Within ML-r²SCAN, La2Rh12P7 (space group P-6) is found to have a predicted band gap of 0.0 eV.
Within ML-HSE, Ga on O's site in V3Ga3Ag2Mo2O19 (space group P-1) (remark: further charges may be stable) is found to have a (+1/0) donor level above the valence band of 2.3 eV.
Within ML-r²SCAN, crystalline MoVC2 deposited on amorphous HfSiO4 (remark: a learned potential made the glass; this method failed a lab check) is found to have an effective metal work function of 4.7 eV.
A (10-10)-oriented surface of Mn3N (space group P6322) was studied in ML-r²SCAN, where its specific surface energy equals 1.5 J m-2.
Within ML-r²SCAN, FeTi5Ir4 (space group P4/mmm) is found to have a plasma energy ħω_p of 4.5 eV.
Within ML-r²SCAN, quasi-harmonic to first order, Rh3Ga (space group Pm-3m) is found to have a r²SCAN orientation-averaged coefficient of linear thermal expansion at 300 K of 11 ×10⁻⁶ K⁻¹.
Within ML-r²SCAN, PrRhIn4 (space group Cmcm) is found to have a modulus of rigidity (G) of 34 GPa.
Within ML-r²SCAN, Ba3RhIn2 (space group C2/c) is found to have an enthalpy of formation of -0.4 eV atom⁻¹.
Neutral V_Te in SrHo2Te3 (space group P-3m1) (μ_Te at the Te-rich limit) was studied in ML-r²SCAN+rVV10, where its ΔEf equals 4.1 eV.
Within ML-r²SCAN+rVV10, a (11-2)-oriented surface of Ag3SnTe3 (space group P21/c) is found to have an ionization potential (IP) of 5.1 eV.
Fm-3m Cu(111) on I-42d CuGaTe2(110) was studied in ML-r²SCAN+rVV10 with HSE06 band edges (remark: this method failed a lab check), where its barrier height ΦBn equals 0.6 eV.
Mg37.5B10O52.5 glass was studied in ML-r²SCAN+rVV10 (remark: a learned potential made the glass), where its gravimetric density equals 2.8 g cm⁻³.
Within ML-r²SCAN, FeCoAu2 (space group P4/nmm) is found to have an enthalpy of formation of 0.0 eV atom⁻¹.
Within ML-r²SCAN, Ba3Zn3Ge8 (space group F-43m) (remark: without LO-TO splitting) is found to have a highest phonon wavenumber at q = 0 (without LO–TO splitting) of 232 cm-1.
Within ML-r²SCAN, LaMg2Pd2Ga2 (space group R-3m) is found to have a predicted band gap of 0.0 eV.
Within ML-r²SCAN, NaPb2OsO6 (space group I4/m) is found to have an enthalpy of formation of -1.3 eV atom⁻¹.